compound, space group, case, theory, remark, result
KNiPS4, P42/mnm, -, ML-r²SCAN and r²SCAN+rVV10, -, ε∞ 4.03
amorphous Al29Se71, -, -, ML-r²SCAN+rVV10, a learned potential made the glass, Young's modulus E 24.1 GPa
Ba₃Sc₂O₅Se, "P4/mmm, No. 123", hydrogen in an interstitial position (Hᵢ), ML-HSE, further charges may be stable, (0/−) acceptor level above the valence band 2.28 eV
Ti₁₆Sn₂BiMo₂As, "R3m, No. 160", -, ML-r²SCAN, -, plasma frequency 1.54 eV
amorphous Si84Sr13Y3 oxide, -, -, ML-HSE, a learned potential made the glass, estimated gap with tail states 5.59 eV
"W(100) (Im3̄m) with a Na₂S₅(011) (Pnma) overlayer, fit 4", -, -, ML-r²SCAN+rVV10, this method failed a lab check, work of separation W_sep 3.74 J m-2
ZrSnO₄, "P2/c, No. 13", "(100) facet, from the bulk band edges", ML-HSE, -, E_vac − E_VBM 8.75 eV
Ba₅Sb₄(100) (Cmce) with a Ta(110) (Im3̄m) overlayer, -, -, ML-r²SCAN+rVV10 with HSE06 band edges, this method failed a lab check, n-type Schottky barrier height 0.22 eV
GaS monolayer/Al(100), -, -, ML-r²SCAN+rVV10 with HSE06 band edges, this method failed a lab check, n-type Schottky barrier height 0.84 eV
Sr5Ti3F22, P21212, -, ML-r²SCAN, -, ε∞ 2.44
Al (aluminum), "Fm3̄m, No. 225", Pt at infinite dilution, ML-r²SCAN, -, dissolution energy from the elemental solute -2.11 eV
BaIn4O7, P63/m, "(10-10) surface, from the bulk band edges", ML-r²SCAN, -, E_vac − E_VBM 5.90 eV
Ba2LaSbO6, Fm-3m, -, ML-r²SCAN, without LO-TO splitting, highest phonon wavenumber at q = 0 (without LO–TO splitting) 749 cm-1
Y3Si5 on 3C-SiC(001), -, -, ML-r²SCAN, -, interfacial energy γ 1.87 J m-2
Cu₄Ir₆O₁₉, "I23, No. 197", -, ML-r²SCAN, -, shear modulus of elasticity 59 GPa
Fddd Sc2S3(001) on P63/mmc Ti(0001), -, -, ML-r²SCAN+rVV10, this method failed a lab check, work of separation W_sep 2.45 J m-2
Cs₃Na₂LiTi₃S₉, "P1̄, No. 2", (010) facet, ML-r²SCAN+rVV10, -, E_vac − E_VBM 4.83 eV
amorphous Ti52Pt48 oxide, -, -, ML-r²SCAN+rVV10, a learned potential made the glass, Young's modulus E 95 GPa
Cd₂BeSe₃, "Imm2, No. 44", iron-on-beryllium substitution (Fe_Be), ML-r²SCAN+rVV10 with HSE06 band edges, further charges may be stable, (+/0) donor level above the valence band 0.69 eV
Sm2PtO4, Cmce, "neutral O vacancy, O-rich", ML-r²SCAN, -, ΔEf 3.30 eV
Dy₂MnIr₃, "P6₃/mmc, No. 194", (101̄1) facet, ML-r²SCAN, -, r2SCAN-calculated sulfur adsorption energy ΔE_S -3.20 eV
CdZnS₂, "Pmc2₁, No. 26", "single Cd ↔ Zn site swap, charge: 0", ML-r²SCAN, -, ΔE for site exchange of a nearby atom pair -0.04 eV
BaErRbSe₃, "C2/m, No. 12", "neutral selenium vacancy (V_Se), Se-rich conditions", ML-r²SCAN, -, ΔEf 4.82 eV
InBi7N8, Pc, (010) surface, an ML model of the study of adsorption in HSE06 (starting from r²SCAN's structures), -, ΔE_H* (HSE06) -0.74 eV
Ca₂Pt₂In, "Cmmm, No. 65", (010) facet, an ML model of the study of adsorption in HSE06+D4 (starting from r²SCAN's structures), -, HSE06-D4 adsorption energy of OH -1.49 eV
Si0.1875Ge0.8125/In0.625Ga0.375P on GaAs0.6875P0.3125(001), -, -, ML-HSE06+SOC, this method failed a lab check, barrier height for holes going from Si₀.₁₈₇₅Ge₀.₈₁₂₅ to In₀.₆₂₅Ga₀.₃₇₅P 0.78 eV
AlGaN₂(101̄0) covered by Co, -, -, ML-r²SCAN with HSE06 band edges, this method failed a lab check, n-type Schottky barrier height 2.08 eV
"a-Si₇₈C₂₂ (at.%, mass density 2.301 g cm⁻³)", -, -, ML-r²SCAN, a learned potential made the glass, DC dielectric constant 17.3
AcAsO3, P21/m, -, ML-HSE, -, estimated electronic band gap 4.25 eV
Nd₃Cu₃Sb₄, "I4̄3d, No. 220", -, ML-r²SCAN, -, electronic part of the relative permittivity at the r²SCAN level 23.4
Zn₃AlAsS₃, "R3m, No. 160", "(112̄0) facet, from the bulk band edges", ML-r²SCAN, -, E_vac − E_VBM 5.67 eV
Na3Pd2AgSe4, Cm, -, ML-r²SCAN, -, shear modulus of elasticity 12.4 GPa